{"formula": "TaNbFe2Sb2", "sg": "Pm", "xc": "ML-DFT (r2SCAN)", "largest atomic moment [μB]": 0.97}
{"formula": "AlCa2Co2O7Y", "sg": "No. 46", "xc": "ML-r2SCAN+U", "largest atomic moment [μB]": 2.50}